Surrogate-model predictions

{"formula": "P6₃/mmc Nb₂AlC(10-10) grown on P4₂/nmc HfO₂(101)", "xc": "ML-r2SCAN+rVV10", "remark": "this method failed a lab check: work of separation", "work of separation [J/m²]": 1.27}
{"formula": "Pm-3m LaPd₃(100) grown on Pn-3m SiC₂N₄(100)", "xc": "ML-r2SCAN+rVV10", "remark": "this method failed a lab check: work of separation", "work of separation [J/m²]": 1.84}
{"formula": "P6222 TaGe2(10-10) on P2/c MgWO4(010)", "xc": "ML-r2SCAN+rVV10", "remark": "this method failed a lab check: work of separation", "work of separation [J/m²]": 1.18}
{"formula": "Pca2₁ ZrO₂(100) grown on I4/mmm Ba₄As₂O(001)", "xc": "ML-r2SCAN+rVV10", "work of separation [J/m²]": 1.09}
{"formula": "R-3 Mo₃Te₄(01-12) grown on R-3m CdCl₂(0001)", "xc": "ML-r2SCAN+rVV10", "remark": "this method failed a lab check: work of separation", "work of separation [J/m²]": 0.13}
{"formula": "P6₃/mmc Ti₃Al(10-10) grown on I4/mmm MoSi₂(001)", "xc": "ML-r2SCAN+rVV10", "work of separation [J/m²]": 4.14}
{"formula": "P4₂/mnm CrO₂(110) grown on P4₂/nmc HfO₂(100)", "xc": "ML-r2SCAN+rVV10", "remark": "this method failed a lab check: work of separation", "work of separation [J/m²]": 1.48}
{"formula": "P6₃/mmc TaS₂(0001) grown on I-42d MgSiAs₂(110)", "xc": "ML-r2SCAN+rVV10", "remark": "this method failed a lab check: work of separation", "work of separation [J/m²]": 0.53}
{"formula": "Pm-3m LuPd(110) grown on I4₁/amd HfSiO₄(110)", "xc": "ML-r2SCAN+rVV10", "remark": "this method failed a lab check: work of separation", "work of separation [J/m²]": 1.84}
{"formula": "Pbcn W₂C(010) grown on P6₃/mcm Ta₅N₆(0001)", "xc": "ML-r2SCAN+rVV10", "work of separation [J/m²]": 3.32}
{"formula": "P4/mmm CoPt(001) grown on Pm-3m BaSnO₃(100)", "xc": "ML-r2SCAN+rVV10", "remark": "this method failed a lab check: work of separation", "work of separation [J/m²]": 2.1}
{"formula": "Pnnm CuSe₂(010) grown on I4/mmm TiAl₃(112)", "xc": "ML-r2SCAN+rVV10", "work of separation [J/m²]": 1.62}
{"formula": "Im-3m Mo(110) on I4/mcm CsN3(110)", "xc": "ML-r2SCAN+rVV10", "remark": "this method failed a lab check: work of separation", "work of separation [J/m²]": 0.24}
{"formula": "Pnma LaRhO3(001) on Cmc21 BaMgF4(010)", "xc": "ML-r2SCAN+rVV10", "work of separation [J/m²]": 1}
{"formula": "In₂O₃(11−20) (corundum structure)–Ir(111) interface", "xc": "ML-r2SCAN+rVV10", "remark": "this method failed a lab check: a work of adhesion's change between two substrates", "work of separation [J/m²]": 1.69}
{"formula": "P63/mmc Zr(0001) on Fm-3m CaO(100)", "xc": "ML-r2SCAN+rVV10", "remark": "this method failed a lab check: work of separation", "work of separation [J/m²]": 1.11}
{"formula": "P6₃/mmc MnSb(10-10) grown on R-3 ZnPtF₆(12-32)", "xc": "ML-r2SCAN+rVV10", "remark": "this method failed a lab check: work of separation", "work of separation [J/m²]": 1.41}
{"formula": "I4/mcm RbN₃(001) grown on I4/mmm PbF₄(001)", "xc": "ML-r2SCAN+rVV10", "work of separation [J/m²]": 0.88}
{"formula": "R-3m NaYS₂(10-14) grown on Pm-3m SrTiO₃(110)", "xc": "ML-r2SCAN+rVV10", "work of separation [J/m²]": 0.88}
{"formula": "NaF(110) (rock salt structure)–Al₃Sc(111) interface", "xc": "ML-r2SCAN+rVV10", "remark": "this method failed a lab check: a work of adhesion's change between two substrates", "work of separation [J/m²]": 0.66}
{"formula": "Fd-3m TiW(100) [bcc (100)] grown on P6/mmm LaCu₂(0001)", "xc": "ML-r2SCAN+rVV10", "work of separation [J/m²]": 3.69}
{"formula": "Pm-3m HoHg(110) grown on I4/mcm Ba₃SiO₅(112)", "xc": "ML-r2SCAN+rVV10", "remark": "this method failed a lab check: work of separation", "work of separation [J/m²]": 1.28}
{"formula": "I4/mcm Ta₂Si(112) grown on P4/mbm Nb₃B₂(110)", "xc": "ML-r2SCAN+rVV10", "work of separation [J/m²]": 5.05}
{"formula": "MgWO₄(010) (wolframite structure)–CuZn(110) interface", "xc": "ML-r2SCAN+rVV10", "remark": "this method failed a lab check: a work of adhesion's change between two substrates", "work of separation [J/m²]": 0.54}
{"formula": "I4/mmm MoSi₂(110) grown on Fm-3m PbTe(111)", "xc": "ML-r2SCAN+rVV10", "remark": "this method failed a lab check: work of separation", "work of separation [J/m²]": 1.13}
{"formula": "P-62m TaN(11-20) on R-3 Y6WO12(11-20)", "xc": "ML-r2SCAN+rVV10", "remark": "this method failed a lab check: work of separation", "work of separation [J/m²]": 1.26}
{"formula": "P6₃/m Ti₃Se₄(11-20) grown on I4/mmm Ba₂PbO₄(110)", "xc": "ML-r2SCAN+rVV10", "remark": "this method failed a lab check: work of separation", "work of separation [J/m²]": 1.08}
{"formula": "Pnma SrRuO₃(010) grown on Fm-3m Rh₂P(100)", "xc": "ML-r2SCAN+rVV10", "work of separation [J/m²]": 3.45}
{"formula": "In₂O₃(01−12) (corundum structure)–Ti(0001) interface", "xc": "ML-r2SCAN+rVV10", "remark": "this method failed a lab check: a work of adhesion's change between two substrates", "work of separation [J/m²]": 4.98}
{"formula": "C2/m Ni3Sn4(001) on P212121 BeO2H2(011)", "xc": "ML-r2SCAN+rVV10", "remark": "this method failed a lab check: work of separation", "work of separation [J/m²]": 0.54}
{"formula": "I4/mcm W2B(101) on C2/m Sc2Si2O7(110)", "xc": "ML-r2SCAN+rVV10", "remark": "this method failed a lab check: work of separation", "work of separation [J/m²]": 1.46}
{"formula": "Pm-3m YPt₃(100) grown on Im-3m V(100)", "xc": "ML-r2SCAN+rVV10", "work of separation [J/m²]": 6.53}